Estimated by a model fitted to DFT

ML-DFT-r2SCAN run on GeO2 [P3121], vanadium migration by the interstitial mechanism, α-quartz, charge 0 finished: migration barrier = 0.69 eV
estimated HSE06 run on 4H-SiC, Ti on the C site paired with an extra, interstitial F atom finished: stabilization energy of the pair in Ti_C(0) + F_i(-1) → Ti_C–F_i(-1) = 0.88 eV
ML-HSE06 run on diamond, 1NN complex of Al at a site normally held by C with the Ni_i defect (remark: shallow levels aren't counted) finished: transition level below conduction band (0/-1) = 1.76 eV
surrogate HSE06 run on rhombohedral LaAlO3, Ca occupying one La site and the Ba-on-La substitution on neighbouring sites finished: binding energy (attraction positive) for Ba_La(-1) + Ca_La(-1) → Ba_La–Ca_La(-2) = -0.09 eV
ML-estimated HSE06 run on SiGe, ordered as zinc blende (the real alloy is random), one B atom in place of a host Si atom as a nearest neighbour of the As-on-Ge substitution finished: binding energy (positive if they attract) (Fermi level at the valence band's top) = 0.36 eV
ML-HSE06 run on bulk 2H-WS2, Hf_W-P_S complex finished: binding energy with pair and constituents neutral = 0.34 eV
estimated HSE06 run on o-HfO2 [Pca2_1], lanthanum atom occupying a hafnium lattice site paired with the vanadium interstitial (remark: shallow levels aren't counted) finished: E_CBM - E(+1/+2) = 3.35 eV
surrogate HSE06 run on wurtzite ZnO, -2 state of Zn-site Ge with an adjacent Zn vacancy finished: kinetic barrier to long-range diffusion = 1.43 eV
surrogate HSE06 run on α-Al2O3, Hf_Al-Nb_Al complex finished: fixed-charge binding energy (q = +1) = 0.72 eV
ML-estimated HSE06 run on wurtzite AlN, Co_i defect and a single Lu atom replacing Al side by side (remark: shallow levels aren't counted) finished: +3/+2 level relative to the VBM = 0.17 eV
ML-estimated HSE06 run on monoclinic ZrO2, Ca on Zr's site next to P on O's site finished: energy released by the reaction Ca_Zr(-2) + P_O(-1) → Ca_Zr–P_O(-3) = -0.4 eV
ML-predicted HSE06 run on β-Si3N4, 1NN complex of a single N vacancy with Nb occupying one Si site (remark: shallow levels aren't counted) finished: transition level above valence band (+2/+1) = 1.41 eV
ML-predicted r2SCAN run on litharge-type SnO, C interstitial [0] finished: kinetic barrier to long-range diffusion = 1.26 eV
ML-HSE06 run on diamond-cubic Ge, Bi on Ge's site next to N on Ge's site finished: binding energy (positive if they attract) (between neutral defects) = 1.69 eV
ML-estimated HSE06 run on diamond cubic Si, Be on Si's site next to interstitial Fe finished: complex binding energy for total charge -1 = 1.2 eV
ML-estimated r2SCAN run on Hf0.5Zr0.5O2 in hafnia's polar orthorhombic form, with Hf and Zr in alternate (001) planes, +3 state of Lu interstitial finished: migration barrier = 2.36 eV
estimated HSE06 run on ZnSe [F-43m], Fe_int in the +2 charge state, zinc-blende finished: activation energy for migration = 0.57 eV
ML-predicted HSE06 run on wurtzite GaN, O atom at an interstitial site beside Te at a N site (remark: shallow levels aren't counted) finished: transition level above valence band (+3/+1) = 0.4 eV
estimated r2SCAN run on CdTe [F-43m], B_Cd–V_Cd pair, q = -3, zinc-blende finished: migration barrier = 1.84 eV
surrogate HSE06 run on low quartz (SiO2), P_Si-Te_O complex finished: binding energy of the pair in charge state +3 = -1.33 eV
ML-estimated HSE06 run on cubic Y2O3 [Ia-3], 1NN complex of the Sn-on-Y substitution with a single Be atom replacing Y finished: fixed-charge binding energy for Be_Y(-1) + Sn_Y(-2) → Be_Y–Sn_Y(-3) = 0.02 eV
estimated HSE06 run on zinc-blende ZnS, Al on Zn's site next to interstitial Co finished: binding energy of the pair in charge state +2 = -0.44 eV
ML-HSE06 run on bulk hexagonal BN, Al on the B site next to W on the B site finished: binding energy (positive if they attract) (Al_B(0) + W_B(-1) → Al_B–W_B(-1)) = 1.08 eV
ML-estimated HSE06 run on monoclinic Ga2O3, interstitial Ga next to interstitial Li finished: complex binding energy, Ga_i(+3) + Li_i(+1) → Ga_i–Li_i(+4) = -0.84 eV